# Estimates from a network trained on simulations for known or invented materials (not calculations)

When Zr6Fe2Au (Immm) is calculated with ML-PBEsol, the electron-phonon resistivity at 300 K is 162 μΩ·cm. We ran ML-r²SCAN on Sc₂N (No. 166) and found that its electron-phonon resistivity at 300 K is 29 μΩ·cm.